At the ML-r²SCAN+rVV10 level, the Al (110)/WSSe monolayer (S side down) contact shows a unrelaxed work of separation of 0.59 J/m².
At the ML-r²SCAN with HSE06's shift level, a-P–La–O–N (27.3 at.% P, 6 at.% La, 46.1 at.% O and 20.7 at.% N) (remark: a learned potential made the glass; this method failed a lab check) shows a predicted Tauc gap of 5.44 eV.